Machine-learning estimates, not calculations

crystal & case & functional & E_bind (Va_{N}^+ + Cu_{i}^+ → (Va_{N}–Cu_{i})^2+, energy released on pairing) [eV] \\
\hline
GaN & defect pair of a vacant nitrogen site and copper at an interstitial site & ML-HSE06 & 0.65 \\